Surrogate-model predictions

ML-hybrid DFT (HSE06) run on wurtzite AlN (P63mc), Ti on Al's site next to interstitial H finished: binding energy (positive if they attract) (Ti_Al(0) + H_i(-1) → Ti_Al–H_i(-1)) = 0.64 eV
estimated hybrid DFT (HSE06) run on monoclinic HfO₂ (P2₁/c), complex formed by substitutional manganese on the hafnium site and a vacant hafnium site finished: binding energy (positive if they attract) (Mn_Hf(+1) + v_Hf(0) → Mn_Hf–v_Hf(+1)) = 0.57 eV
surrogate hybrid DFT (HSE06) run on anatase (TiO₂), complex formed by substitutional calcium on the titanium site and substitutional tungsten on the titanium site finished: binding energy (positive if they attract) (between neutral defects) = 4.82 eV
estimated hybrid DFT (HSE06) run on GaAs, complex formed by an arsenic-on-gallium antisite and substitutional chlorine on the arsenic site finished: binding energy (positive if they attract) (Fermi level at the conduction band's bottom) = 1.48 eV
surrogate hybrid DFT (HSE06) run on 4H-SiC (P63mc), Lu on Si's site next to Te on C's site finished: binding energy (positive if they attract) (Lu_Si(-1) + Te_C(+2) → Lu_Si–Te_C(+1)) = 1.41 eV
estimated hybrid DFT (HSE06) run on diamond cubic Si (Fd-3m), As on Si's site next to interstitial Cu finished: binding energy (positive if they attract) (As_Si(+1) + Cu_i(0) + e⁻ → As_Si–Cu_i(0)) = 0.43 eV
surrogate hybrid DFT (HSE06) run on sinoite (Si₂N₂O), complex formed by an oxygen-on-nitrogen antisite and nickel in an interstitial position finished: binding energy (positive if they attract) (O_N(-1) + Ni_i(-2) → O_N–Ni_i(-3)) = 0.98 eV
ML-hybrid DFT (HSE06) run on m-ZrO₂, complex formed by substitutional barium on the zirconium site and substitutional calcium on the zirconium site finished: binding energy (positive if they attract) (between neutral defects) = 1.46 eV
surrogate hybrid DFT (HSE06) run on wurtzite GaN (P63mc), Cl on N's site next to interstitial Li finished: binding energy (positive if they attract) (Cl_N(+2) + Li_i(+1) → Cl_N–Li_i(+3)) = -0.85 eV
surrogate hybrid DFT (HSE06) run on 2H-WSe2 (P63/mmc), Ga on W's site next to a vacancy of Se finished: binding energy (positive if they attract) (Ga_W(-1) + v_Se(0) → Ga_W–v_Se(-1)) = 0.61 eV
ML-hybrid DFT (HSE06) run on Ge, complex formed by copper in an interstitial position and hydrogen in an interstitial position finished: binding energy (positive if they attract) (Fermi level at mid-gap) = 0.85 eV
estimated hybrid DFT (HSE06) run on bixbyite In₂O₃ (Ia-3), complex formed by substitutional silicon on the indium site and substitutional silicon on the oxygen site finished: binding energy (positive if they attract) (Si_In(+1) + Si_O(+2) → Si_In–Si_O(+3)) = 1.43 eV
ML-predicted hybrid DFT (HSE06) run on β-Ga₂O₃ (C2/m), complex formed by substitutional zinc on the gallium site and chlorine in an interstitial position finished: binding energy (positive if they attract) (Zn_Ga(0) + Cl_i(+1) → Zn_Ga–Cl_i(+1)) = 0.62 eV
ML-estimated hybrid DFT (HSE06) run on hexagonal La₂O₃, complex formed by substitutional chlorine on the oxygen site and a vacant oxygen site finished: binding energy (positive if they attract) (Cl_O(+1) + v_O(0) → Cl_O–v_O(+1)) = 0.07 eV
ML-hybrid DFT (HSE06) run on HfZrO4 (Pc), Be on Zr's site next to Si on Hf's site, an ordered alloy finished: binding energy (positive if they attract) (Fermi level at the host's own trapped hole's level) = 0.92 eV
ML-estimated hybrid DFT (HSE06) run on diamond (C), complex formed by platinum on a lattice site and hydrogen in an interstitial position finished: binding energy (positive if they attract) (Pt_C(-1) + H_i(-1) → Pt_C–H_i(-2)) = 1.2 eV
surrogate hybrid DFT (HSE06) run on argutite (GeO₂), complex formed by substitutional nitrogen on the oxygen site and chlorine in an interstitial position finished: binding energy (positive if they attract) (N_O(0) + Cl_i(+1) → N_O–Cl_i(+1)) = 0.63 eV
estimated hybrid DFT (HSE06) run on alpha-Al₂O₃, complex formed by substitutional yttrium on the aluminum site and cobalt in an interstitial position finished: binding energy (positive if they attract) (Y_Al(0) + Co_i(+1) → Y_Al–Co_i(+1)) = 0.24 eV
ML-predicted hybrid DFT (HSE06) run on InP, complex formed by substitutional carbon on the indium site and substitutional fluorine on the phosphorus site finished: binding energy (positive if they attract) (between neutral defects) = 1.89 eV
ML-estimated hybrid DFT (HSE06) run on β-Si₃N₄ (P6₃/m), complex formed by substitutional tin on the silicon site and substitutional zirconium on the silicon site finished: binding energy (positive if they attract) (Sn_Si(-2) + Zr_Si(0) → Sn_Si–Zr_Si(-2)) = 0.48 eV
ML-estimated hybrid DFT (HSE06) run on α-quartz SiO₂, complex formed by substitutional lutetium on the silicon site and lithium in an interstitial position finished: binding energy (positive if they attract) (Lu_Si(0) + Li_i(+1) → Lu_Si–Li_i(+1)) = 0.64 eV